These calculated values have been blurred a little, so none is exact

1. HfO2 (Pca21), W migration by the vacancy mechanism, polar orthorhombic, on Hf's site, paired with a vacancy of Hf, charge -2: approximate DFT-HSE06 migration energy along [1 0 0] 3.19 eV
2. GaN, B substituting for Ga adjacent to Fe substituting for Ga (BGa–FeGa): approximate DFT-HSE06 complex binding energy (positive means attraction) for B_Ga⁺¹ + Fe_Ga⁰ → (B_Ga-Fe_Ga)⁺¹ 0.01 eV
3. beta-Ga2O3, Ca substituting for Ga adjacent to Fe substituting for Ga (CaGa–FeGa): approximate DFT-HSE06 complex binding energy (positive means attraction) for Fermi level at the host's own trapped hole's level 0.39 eV
4. 4H-SiC, P substituting for C adjacent to Sc substituting for Si (PC–ScSi): approximate DFT-HSE06 complex binding energy (positive means attraction) for P_C⁺¹ + Sc_Si⁻¹ → (P_C-Sc_Si)⁰ 1 eV